These calculated values have been blurred a little, so none is exact.

The approximate r²SCAN number for the binding energy (positive if they attract) (C_O(+1) + v_O(+2) → C_O–v_O(+3)) of C on O's site next to a vacancy of O in HfZrO4 (Pc, an ordered alloy) is about 0.8 eV.
In the approximate HSE description of a Ga self-interstitial complexed with Ga-site Fe in gallium nitride (GaN) (remark: Fe_Ga–Ga_i(+2) has rearranged away from the named sites), the binding energy (positive if they attract) (Fe_Ga(0) + Ga_i(+2) → Fe_Ga–Ga_i(+2)) is 3.16 eV.
Property: binding energy (positive if they attract) (Mg_Ga(-1) + S_O(+4) → Mg_Ga–S_O(+3)); system: O-site S complexed with Ga-site Mg in beta-gallium oxide (C2/m, monoclinic) (remark: S_O(+4) may not be converged; the host may rearrange around S_O(+4)); approximate PBE0 value: 2.41 eV.
The entry for an O self-interstitial complexed with Hf-site Zr in hafnium oxide (HfO₂) (Pca2₁, orthorhombic) records the approximate HSE binding energy (positive if they attract) (Fermi level at the conduction band's bottom) as 0.2 eV.
With exchange and correlation described by approximate r²SCAN, the binding energy (positive if they attract) (Sc_Si(-1) + Ti_Si(0) → Sc_Si–Ti_Si(-1)) for Si-site Ti complexed with Si-site Sc in 4H-silicon carbide (P6₃mc, hexagonal) is 0.0 eV.
With the approximate HSE functional, the binding energy (positive if they attract) (B_Ge(-1) + Sn_Ge(0) → B_Ge–Sn_Ge(-1)) for B on Ge's site next to Sn on Ge's site in zinc-blende SiGe (F-43m, an ordered alloy) (remark: B_Ge–Sn_Ge(-1) can rearrange into a lower defect; Sn_Ge(0) can rearrange into a lower defect) works out to 0.06 eV.
For an O-site vacancy complexed with Hf-site Sc in HZO (HfZrO₄) (Pc, monoclinic, long-range-ordered alloy), approximate r²SCAN gives the binding energy (positive if they attract) (Sc_Hf(-1) + v_O(-1) → Sc_Hf–v_O(-2)) as -0.01 eV.
The binding energy (positive if they attract) (N_O(-1) + v_O(-2) → N_O–v_O(-3)) obtained with approximate r²SCAN for an O-site vacancy complexed with O-site N in hexagonal lanthanum oxide (P3̄m1, trigonal) (remark: a level of N_O–v_O may be missing) is -0.08 eV.
Method: approximate HSE; property: binding energy (positive if they attract) (Fermi level at the valence band's top); structure: a substitutional C impurity complexed with a substitutional B impurity in silicon (Si); value: -0.21 eV.
As for F at an interstitial site complexed with C-site F in 4H-silicon carbide (P6₃mc, hexagonal), the binding energy (positive if they attract) (F_C(+3) + F_i(-1) → F_C–F_i(+2)) with approximate HSE comes out at 5.12 eV.
[approximate r²SCAN] The binding energy (positive if they attract) (Pd_Si(0) + H_i(-1) → Pd_Si–H_i(-1)) for H at an interstitial site complexed with a substitutional Pd impurity in silicon (Si) is 1.35 eV.
For a system consisting of Hf-site W complexed with Zr-site La in HZO (HfZrO₄) (Pc, monoclinic, long-range-ordered alloy), the approximate PBE0 binding energy (positive if they attract) (La_Zr(-1) + W_Hf(-2) → La_Zr–W_Hf(-3)) is -0.03 eV.
Entry for Al-site Zr complexed with Al-site B in aluminum nitride (AlN): approximate PBE0 binding energy (positive if they attract) (B_Al(0) + Zr_Al(+1) → B_Al–Zr_Al(+1)) = about 0.15 eV.
Estimated binding energy (positive if they attract) (Ge_Si(0) + O_N(-1) → Ge_Si–O_N(-1)) for N-site O complexed with Si-site Ge in beta-silicon nitride (remark: the host may rearrange around O_N(-1)) (approximate PBE0): about 2.15 eV.
